Surrogate-model predictions

estimated HSE06 predicts that interstitial Cu and one Fe atom in an interstitial position side by side in monoclinic HfO2 (P21/c) (remark: shallow levels aren't counted) has a +5/+4 level relative to the VBM of 1.46 eV.

estimated HSE06 gives P on Zr's site next to interstitial Fe in HfZrO4 (Pc) (an ordered alloy) a fixed-charge binding energy for P_Zr(+1) + Fe_i(+4) → P_Zr–Fe_i(+5) of 0.78 eV.

estimated HSE06 predicts that the Ca_Ga-V_Ga pair in crystalline InGaZnO4, with Ga and Zn ordered in rows has a binding energy in the neutral charge state of 1.61 eV.

ML-predicted HSE06 predicts that interstitial F beside a Sc_B substitution in h-BN (P63/mmc) has a complex binding energy, Sc_B(0) + F_i(-1) → Sc_B–F_i(-1) of 1.44 eV.

ML-predicted HSE06 gives a complex of substitutional germanium on the gallium sublattice and interstitial lithium in zinc-blende GaAs (remark: shallow levels aren't counted) a +2/0 transition level relative to the CBM (downward) of 0.14 eV.

ML-predicted HSE06 gives the As_La-Si_La pair in hexagonal La2O3 a pair binding energy (As_La(0) + Si_La(+1) → As_La–Si_La(+1)) of 0.56 eV.

ML-predicted r2SCAN gives Pd_i in charge state +1 in Ge (Fd-3m) (diamond-cubic) a kinetic barrier to long-range diffusion of 0.14 eV.

estimated HSE06 predicts that a nearest-neighbor pair of an extra, interstitial O atom and interstitial Ga in beta-Ga2O3 (C2/m) (remark: shallow levels aren't counted) has a transition level below conduction band (+3/+1) of 2.46 eV.

ML-HSE06 predicts that silver substituting for zinc paired with beryllium replacing a zinc atom in wurtzite ZnO (remark: shallow levels aren't counted) has a transition level above valence band (0/-1) of 1.26 eV.

ML-predicted HSE06 predicts that a Cr_i interstitial beside substitutional Ti on the W sublattice in bulk 2H-WSe2 has a binding energy for E_F pinned at the valence band's top of 1.14 eV.

estimated HSE06 gives the Mg_Al-Mn_Al pair in wurtzite AlN a E_B (neutral) of 1.33 eV.

ML-predicted HSE06 gives a single Pd atom replacing C as a nearest neighbour of S occupying one C site in C (Fd-3m) (remark: shallow levels aren't counted) a depth of the -1/-2 level below the CBM of 0.23 eV.